Surrogate-model predictions for real and hypothetical materials (not calculations).

Calculations on K2GeSe2S in C2/m with ML-r2SCAN+rVV10 yield a hole mass of 1.64 m_e.
With ML-r2SCAN+rVV10, we obtain for MgCaGe2S6 in C2/c a hole mass of 1.27 m_e.